These calculated values have been blurred a little, so none is exact

beta-gallium(III) oxide, Ca-for-Ga substitution paired with a N-for-O substitution; approximate hybrid DFT (HSE06); association energy (E_F at the CBM, positive if bound) -1.05 eV
hafnia in Pca21, Si-for-Hf substitution paired with a vacant Hf site; approximate hybrid DFT (HSE06) (remark: the host may rearrange around Si_Hf–v_Hf(-2); Si_Hf–v_Hf(-4) may not be converged); (2-/4-) thermodynamic transition level above the valence band edge 2.62 eV
4H-silicon carbide in P63mc, In_i migration, 1+ charge state; approximate DFT (r2SCAN); migration energy for two-dimensional diffusion in the (0 0 1) plane 3.29 eV
zinc-blende gallium arsenide, antisite As on the Ga sublattice paired with a B-for-Ga substitution; approximate hybrid DFT (HSE06); (+/0) thermodynamic transition level above the valence band edge 1.12 eV
wurtzite gallium nitride in P63mc, As-for-N substitution paired with an In-for-Ga substitution; approximate hybrid DFT (HSE06); association energy (As_N^{•} + In_Ga^{×} -> (As_N-In_Ga)^{•}, positive if bound) -0.62 eV
β-Si3N4 in P63/m, O on N's site next to a vacancy of N; approximate hybrid DFT (HSE06) (remark: O_N–v_N(+4) may not be converged; at or just beyond a band edge in HSE06); (4+/2+) thermodynamic transition level below the conduction band edge 5.83 eV
zircon-type hafnium silicate, N-for-O substitution paired with a N-for-O substitution; approximate hybrid DFT (HSE06); association energy (N_O^{×} + N_O^{×} -> (N_O-N_O)^{×}, positive if bound) 1.35 eV
c-silicon, substitutional Sn atom paired with the F interstitial; approximate hybrid DFT (HSE06); association energy (neutral defects, positive if bound) 0.15 eV
θ-aluminum oxide in C2/m, Sn_i migration, 4+ charge state; approximate hybrid DFT (HSE06) (remark: r2SCAN's barrier changed by +0.51 eV from the smaller supercell to the larger, so it may not be converged in the cell's size; In r2SCAN a form with the displaced host atom further from the guest, or the host further rearranged, lies up to 0.4 eV below the lowest compact form; The r2SCAN search in 100 sites also met a path whose top is at only about 1.6 eV); migration barrier along [0 0 1] 2.2 eV
bixbyite indium(III) oxide in Ia-3, C-for-O substitution paired with a Mo-for-In substitution; approximate hybrid DFT (HSE06) (remark: C_O–Mo_In(+6) has rearranged away from the named sites; C_O–Mo_In(+6) may not be converged; the host may rearrange around C_O–Mo_In(+6); a level of C_O–Mo_In may be missing); (6+/3+) thermodynamic transition level above the valence band edge 1.51 eV
wurtzite aluminum nitride, S-for-N substitution paired with a vacant Al site; approximate hybrid DFT (HSE06) (remark: S_N–v_Al can rearrange into a lower defect; v_Al can rearrange into a lower defect); association energy (S_N^{•} + Va_Al′′ -> (S_N-Va_Al)′, positive if bound) 2.72 eV
HfZrO4 in Pc, N on O's site next to Y on Hf's site, an ordered alloy; approximate hybrid DFT (HSE06); (0/2-) thermodynamic transition level above the valence band edge 2.15 eV
alpha-quartz silica, Ge-for-Si substitution paired with a Ge-for-Si substitution; approximate hybrid DFT (HSE06); association energy (E_F at the VBM, positive if bound) -0.31 eV